Surrogate-model predictions

body-centered cubic Mo(111) covered by hexagonal Pm(0001) by ML-estimated r²SCAN+rVV10 → work of separation (WoS) 3.3 J m⁻²
orthorhombic Pd₃B(001) covered by cubic TaN(100) by ML-estimated r²SCAN+rVV10 → work of separation (WoS) 2.8 J m⁻²
cubic PdCu₃(110) covered by hexagonal Ti₂GaC(0001) by ML-estimated r²SCAN+rVV10 → work of separation (WoS) 4.2 J m⁻²
trigonal Ti₃O(101̄0) covered by cubic HoTl(111) by ML-estimated r²SCAN+rVV10 → work of separation (WoS) 2.8 J m⁻²